# Values estimated by a neural network (not simulated directly)

compound	method	remark	separation work [J/m²]
Fm-3m Co2FeAl(110) on Ia-3 Lu2O3(110)	ML-r²SCAN+rVV10	this method failed a lab check	1.40